hexagonal Rh6Ge2Si [P-62m, no. 189] | ML-DFT-r2SCAN | bulk modulus 223 GPa